crystal & space group & method & optical birefringence \\
\hline
tetragonal LiAgHgCl₄ & I4̄, tetragonal & ML-HSE06 & 0.025 \\
Ag2GeSeS2 & Imm2 & ML-r2SCAN and r2SCAN+rVV10 & 0.180 \\
monoclinic Gd₂Mo₄O₁₅ & P2₁/c, monoclinic & ML-HSE06, on the structure from r2SCAN, of the electrons alone, at long wavelengths & 0.039 \\
cubic ordered Cd₀.₁₂₅Zn₀.₈₇₅Se & F4̄3m, cubic & ML-r2SCAN and PBEsol+U & 0.001 \\
rhombohedral TlGeBr₃ & R3m, rhombohedral & ML-r2SCAN and r2SCAN+rVV10 & 0.041 \\
monoclinic Bi₂BeMnO₆ & C2/c, monoclinic & ML-HSE06, on the structure from r2SCAN+U, of the electrons alone, at long wavelengths & 0.126 \\
monoclinic Rb₂Cu₂ThSe₄ & C2/m, monoclinic & ML-HSE06 & 0.389 \\
trigonal hafnium tungstate & P3, trigonal & ML-HSE06 & 0.046 \\